Approximate values from a learned model for known or invented materials (not first-principles results)

compound, space group, system, functional, remark, result
NaMgAlAs2, P2/m, "Na on As's site, in the growth that favours it most", ML-r2SCAN+rVV10 with HSE06 band edges, further charges may be stable, defect formation energy at mid-gap 2.2 eV
Ca3UN4, "I4/mmm, tetragonal", -, ML-HSE06, -, predicted band gap 2.6 eV
"Pb0.5Ba0.5HfO3/PbZrO3 heterojunction, (001) orientation, at the in-plane lattice constant of Sr0.5Pb0.5Zr0.75Ti0.25O3", -, -, an ML model of a dielectric-dependent hybrid + SOC, this method failed a lab check, band offset VBM(Ba0.5Pb0.5HfO3) − VBM(PbZrO3) -0.3 eV
ScAu8Ga2, "C2/m, monoclinic", -, ML-r2SCAN, -, B0 125 GPa
C24H38N8O8, "P-1, triclinic", -, ML-r2SCAN+rVV10, -, ΔEf -0.3 eV atom⁻¹
MnNbS4, "C2/m, monoclinic", (20-1) face, ML-r2SCAN+rVV10, -, E_surf 0.2 J/m^2
Nb2O5(100) (C2/c) grown on BaZnF4(010) (Cmc21), -, -, ML-r2SCAN+rVV10, this method failed a lab check, ideal work of separation (W_sep) 0.7 J/m^2
C16H8F4N2, C2/c, -, ML-r2SCAN, -, high-frequency dielectric constant 3.0
PbGd2Se4, "P2/m, monoclinic", (10-1) face, ML-r2SCAN+rVV10, -, ionisation energy 5.1 eV
Nb3Ni2Bi4Pt7, "I4/mmm, tetragonal", -, ML-r2SCAN, -, B0 72 GPa
C10H7N3O5Zn, Cc, -, ML-r2SCAN+rVV10, -, predicted band gap 3.4 eV
LaAsTe(001) (Pnma) grown on ZrAl3(001) (I4/mmm), -, -, ML-r2SCAN+rVV10, this method failed a lab check, ideal work of separation (W_sep) 1.5 J/m^2